Estimates for ideal, clean interfaces

Ce (111) coating on Ti-terminated CaTiO₃ (010) (orthorhombic perovskite structure); ML-r2SCAN+rVV10 (remark: this method failed a lab check: a work of adhesion's change between two substrates); W_sep 2.27 J/m2
cubic ErMg (111) with a cubic YbIn (100) overlayer; ML-r2SCAN+rVV10; W_sep 2.37 J/m2
hexagonal MoP (101̄1) with a cubic Ni (111) overlayer; ML-r2SCAN+rVV10; W_sep 4.26 J/m2
orthorhombic FeB (110) with a cubic BaMoO₃ (100) overlayer; ML-r2SCAN+rVV10; W_sep 2.78 J/m2
tetragonal Nb₃B₂ (111) with a hexagonal VB₂ (101̄1) overlayer; ML-r2SCAN+rVV10; W_sep 4.23 J/m2
rhombohedral RbPrSe₂ (101̄1) with a cubic LuPd (111) overlayer; ML-r2SCAN+rVV10 (remark: this method failed a lab check: work of separation); W_sep 0.96 J/m2
tetragonal Sr₂Nb₅O₉ (001) with a hexagonal Zr₂InN (0001) overlayer; ML-r2SCAN+rVV10; W_sep 2.62 J/m2
Ce (111) coating on SrO (001) (rock salt structure); ML-r2SCAN+rVV10 (remark: this method failed a lab check: a work of adhesion's change between two substrates); W_sep 1.11 J/m2
Ce(001) on La-ended La2SiO5(010) (X1 oxyorthosilicate structure); ML-r2SCAN+rVV10 (remark: this method failed a lab check: a work of adhesion's change between two substrates); W_sep 1.45 J/m2
orthorhombic YScO₃ (110) with a TiO₂ (101) [P4₂/mnm] overlayer; ML-r2SCAN+rVV10; W_sep 1.91 J/m2
tetragonal CsN₃ (112) with a hexagonal Ho (0001) overlayer; ML-r2SCAN+rVV10 (remark: this method failed a lab check: work of separation); W_sep 1.56 J/m2
Pm-3m SrMg(100) on P42/mnm V8N(100); ML-r2SCAN+rVV10; W_sep 2.49 J/m2
orthorhombic ZrGe (010) with a tetragonal ZrH₂ (101) overlayer; ML-r2SCAN+rVV10; W_sep 2.14 J/m2
Fm-3m Au(111) on Fm-3m Co2MnSn(100); ML-r2SCAN+rVV10; W_sep 3.11 J/m2
orthorhombic ZrO₂ (110) with a cubic SrF₂ (110) overlayer; ML-r2SCAN+rVV10; W_sep 1.33 J/m2
orthorhombic SrCaSn (100) with a tetragonal Hf₃Si₂ (100) overlayer; ML-r2SCAN+rVV10 (remark: this method failed a lab check: work of separation); W_sep 1.65 J/m2
SnSe (100) [Pnma] with a cubic Ta (111) overlayer; ML-r2SCAN+rVV10 (remark: this method failed a lab check: work of separation); W_sep 2.85 J/m2
C2/c Pd5B2(100) on Pnma LaGaO3(100); ML-r2SCAN+rVV10 (remark: this method failed a lab check: work of separation); W_sep 1.28 J/m2
tetragonal GeO₂ (110) with a monoclinic Ba₂ZnO₃ (010) overlayer; ML-r2SCAN+rVV10; W_sep 0.8 J/m2
La (001) coating on TiSi₂ (111) (C49 structure); ML-r2SCAN+rVV10 (remark: this method has passed no lab check, and failed one on pairs that react); W_sep 2.57 J/m2
trigonal BaMg₂As₂ (101̄1) with a tetragonal Ta₃B₂ (110) overlayer; ML-r2SCAN+rVV10 (remark: this method failed a lab check: work of separation); W_sep 1.85 J/m2
rhombohedral Bi₂Te₂S (0001) with an orthorhombic PtGe₂ (110) overlayer; ML-r2SCAN+rVV10 (remark: this method failed a lab check: work of separation); W_sep 0.33 J/m2
orthorhombic As₂O₅ (110) with a rhombohedral Cr₂O₃ (0001) overlayer; ML-r2SCAN+rVV10; W_sep 1.31 J/m2
hexagonal MoTe₂ (0001) with a cubic Mg₃NF₃ (100) overlayer; ML-r2SCAN+rVV10; W_sep 0.4 J/m2
I4/mmm Y2BiO2(001) on C2/m TaSb2(10-1); ML-r2SCAN+rVV10; W_sep 2.55 J/m2
SiC (100) [F4̄3m] with a rhombohedral HgIn (101̄4) overlayer; ML-r2SCAN+rVV10 (remark: this method failed a lab check: work of separation); W_sep 2.91 J/m2
I41/amd Sn(100) on Pnma SrZnO2(100); ML-r2SCAN+rVV10 (remark: this method failed a lab check: work of separation); W_sep 0.75 J/m2
Mo (110) coating on MoSi₂ (101) (molybdenum disilicide structure); ML-r2SCAN+rVV10 (remark: this method has passed no lab check, and failed one on pairs that react); W_sep 4.38 J/m2
Fdd2 PdF4(100) on C2/c Nb2O5(100); ML-r2SCAN+rVV10; W_sep 0.91 J/m2
monoclinic SnNb₂O₆ (100) with a cubic K₂Se (110) overlayer; ML-r2SCAN+rVV10; W_sep 0.8 J/m2
cubic Nb (110) with a tetragonal Y₂BiO₂ (101) overlayer; ML-r2SCAN+rVV10; W_sep 2.08 J/m2
cubic SiC₂N₄ (100) with a cubic RuSi (100) overlayer; ML-r2SCAN+rVV10; W_sep 1.76 J/m2